CaAlPaO5 in C2/c
functional: ML-r2SCAN meta-GGA
remark: without LO-TO splitting
highest phonon wavenumber at q = 0 (without LO–TO splitting): 847 cm⁻¹

CaAg2SiO4 in I222
functional: ML-r2SCAN meta-GGA
hole effective mass: 1.13 m_e